Surrogate-model predictions (not first-principles results)

1. Au2 Ga3 La12 Ni1 [R-3m, rhombohedral]: ML-r2SCAN daylight through a 10 nm film 22 %
2. TaNbCo8SnBi [Cmmm]: ML-r2SCAN daylight through a 10 nm film 17 %
3. Ni1 Rh2 S4 [Imma, orthorhombic]: ML-r2SCAN daylight through a 10 nm film 28 %
4. Au6 In1 Y2 [C2/m, monoclinic]: ML-r2SCAN daylight through a 10 nm film 28 %
5. Au1 Rh1 Sc1 Zn1 [F-43m, cubic]: ML-r2SCAN daylight through a 10 nm film 42 %
6. As1 Os2 Si2 [I4/mmm, tetragonal]: ML-r2SCAN daylight through a 10 nm film 38 %
7. Dy4 Pt1 Ru7 Sc1 Sn11 [Ibam, orthorhombic]: ML-r2SCAN daylight through a 10 nm film 27 %
8. Ga3 Ir1 Rh4 [Pmmm, orthorhombic]: ML-r2SCAN daylight through a 10 nm film 20 %
9. Ag2 Pd3 Sr1 [P6/mmm, hexagonal]: ML-r2SCAN daylight through a 10 nm film 27 %
10. Ca6 Fe1 In5 [P2/m, monoclinic]: ML-r2SCAN daylight through a 10 nm film 37 %
11. N1 Pt1 Zr1 [Cmcm, orthorhombic]: ML-r2SCAN daylight through a 10 nm film 35 %
12. Ca2YRh9 [Pmmn]: ML-r2SCAN daylight through a 10 nm film 18 %
13. Mo2 Os4 Pr3 Pt6 [P-6m2, hexagonal]: ML-r2SCAN daylight through a 10 nm film 16 %
14. Sb3P2H4C3 [P63/mmc]: ML-r2SCAN daylight through a 10 nm film 43 %
15. Hf1 Rh1 Ta6 [Amm2, orthorhombic]: ML-r2SCAN daylight through a 10 nm film 22 %
16. Co6 La12 Pt1 [Im-3, cubic]: ML-r2SCAN daylight through a 10 nm film 21 %
17. As1 In2 Zn3 [Cmcm, orthorhombic]: ML-r2SCAN daylight through a 10 nm film 12 %
18. Sc4Zn4In3Ni7 [R-3m]: ML-r2SCAN daylight through a 10 nm film 29 %
19. Co5 Pd1 Rh9 Y5 [I4/mcm, tetragonal]: ML-r2SCAN daylight through a 10 nm film 20 %
20. In6 Ir1 [P4/mmm, tetragonal]: ML-r2SCAN daylight through a 10 nm film 17 %
21. Ir1 Mg4 Rh5 [P4/mmm, tetragonal]: ML-r2SCAN daylight through a 10 nm film 25 %
22. Sb3 Te1 [R-3m, rhombohedral]: ML-r²SCAN+rVV10 daylight through a 10 nm film 17 %
23. C15 YRh2: ML-r2SCAN daylight through a 10 nm film 18 %
24. Mg2 Pt1 Ru1 [P4/mmm, tetragonal]: ML-r2SCAN daylight through a 10 nm film 31 %
25. Mn1 Ru1 Zn2 [I4/mmm, tetragonal]: ML-r2SCAN daylight through a 10 nm film 21 %
26. Al3 Ho1 V2 Zr4 [Pmn21, orthorhombic]: ML-r2SCAN daylight through a 10 nm film 21 %
27. B2 Ti1 Zr1 [Cmc21, orthorhombic]: ML-r2SCAN daylight through a 10 nm film 29 %
28. Zr2AuSb3 [P-4m2]: ML-r2SCAN daylight through a 10 nm film 27 %
29. Ca1 Sc2 [P4/nmm, tetragonal]: ML-r2SCAN daylight through a 10 nm film 42 %
30. Al1 B5 Cr2 Ti2 [P-1, triclinic]: ML-r2SCAN daylight through a 10 nm film 23 %
31. Cu8 Y3 Zn1 [R3m, rhombohedral]: ML-r2SCAN daylight through a 10 nm film 27 %
32. In4 Pd4 Y3 [Immm, orthorhombic]: ML-r²SCAN+rVV10 daylight through a 10 nm film 32 %